Values estimated by a neural network (not simulated directly).

Calculations on the CuRbSe(1 0 0) surface (space group Pnma, #62) with ML-RPBE yield a DFT-RPBE adsorption energy E_ads of N of 2.52 eV. Calculations on ZnS0.6875Te0.3125/Hg0.5Zn0.5S0.6875Se0.3125 on Si0.25Ge0.75(001) with ML-HSE06 with spin–orbit coupling (remark: this method failed a lab check) yield an Ec(Hg0.5Zn0.5S0.6875Se0.3125) - Ec(ZnS0.6875Te0.3125) of -1.17 eV.